Surrogate-model predictions

When an orthorhombic PtGe(011)/tetragonal ZnGa₂Se₄(100) junction is calculated with ML-estimated r²SCAN+rVV10 (remark: this method failed a lab check: work of separation), the work of separation is 0.57 J/m². We ran ML-estimated r²SCAN+rVV10 on a fcc Pt(100)/hexagonal Pm(0001) junction and found that its work of separation is 5.03 J/m². We ran ML-estimated r²SCAN+rVV10 on a cubic Nb₃Al₂C(110)/orthorhombic Sr₂Ta₂O₇(010) junction (remark: this method failed a lab check: work of separation) and found that its work of separation is 1.27 J/m². When Ti(0001) on CaSnO3(001) (orthorhombic perovskite structure) is calculated with ML-estimated r²SCAN+rVV10 (remark: this method failed a lab check: a work of adhesion's change between two substrates), the work of separation is 5.03 J/m². We ran ML-estimated r²SCAN+rVV10 on a rhombohedral Bi(0001)/C15 ZrW₂(100) junction and found that its work of separation is 2.58 J/m². When a marcasite-type CuSe₂(010)/cubic FeRh(110) junction is calculated with ML-estimated r²SCAN+rVV10, the work of separation is 2.53 J/m². When a cubic ScNiSb(110)/hexagonal SrAs(101̄0) junction is calculated with ML-estimated r²SCAN+rVV10, the work of separation is 1.68 J/m². When a tetragonal Ta₅Si₃(101)/HfO₂(011) (Pbca) junction is calculated with ML-estimated r²SCAN+rVV10 (remark: this method failed a lab check: work of separation), the work of separation is 2.35 J/m². When a hexagonal TiB₂(101̄1)/monoclinic TiO(001) junction is calculated with ML-estimated r²SCAN+rVV10, the work of separation is 2.52 J/m². When a hexagonal ZrNi₃(0001)/cubic RbCaF₃(100) junction is calculated with ML-estimated r²SCAN+rVV10 (remark: this method failed a lab check: work of separation), the work of separation is 1.07 J/m². When a trigonal ZrTe₂(0001)/hexagonal MnTe(0001) junction is calculated with ML-estimated r²SCAN+rVV10 (remark: this method failed a lab check: work of separation), the work of separation is 0.3 J/m². When a cubic TiN(100)/tetragonal SrMoO₄(001) junction is calculated with ML-estimated r²SCAN+rVV10 (remark: this method failed a lab check: work of separation), the work of separation is 0.73 J/m².